V3As4 in C2/m by ML-r²SCAN => elastic constant C12 57 GPa
Ba₂MoO₄ in P2₁/c by ML-r2SCAN+U => elastic constant C12 59 GPa
Co₃Ni₁₅IrPt₅ in I4/mmm by ML-r²SCAN => elastic constant C12 163 GPa
Co₂Y₂O₅ in P1̄ by ML-r2SCAN+U => elastic constant C12 107 GPa
ZrSnTe₄ in P2/m by ML-r2SCAN+rVV10 => elastic constant C12 19 GPa
La₅AuSb₂ in Pbam by ML-r2SCAN+rVV10 => elastic constant C12 39 GPa
CaCrB₄ in P6̄ by ML-r²SCAN => elastic constant C12 38 GPa
LiScBe9Si2 in I4/mcm by ML-r²SCAN => elastic constant C12 23 GPa
Ca₃CoMn₂O₉ in P3̄m1 by ML-r2SCAN+U => elastic constant C12 109 GPa
SrAg₃Au in P2₁/m by ML-r²SCAN => elastic constant C12 52 GPa
Nb₄GaCSb in Cmcm by ML-r²SCAN => elastic constant C12 119 GPa
Y₅ScSe₆ in Pnnm by ML-r2SCAN+rVV10 => elastic constant C12 47 GPa
FeSeI₂ in P1̄ by ML-r2SCAN+rVV10 => elastic constant C12 11 GPa
Mn₃CrCo₁₂GeAu₃ in Cmcm by ML-r²SCAN => elastic constant C12 120 GPa
C₁₃H₁₄AgBrN₂O₄Nb₂ in P1̄ by ML-r2SCAN+rVV10 => elastic constant C12 9 GPa
Y5SiZn4 in P4/mmm by ML-r²SCAN => elastic constant C12 49 GPa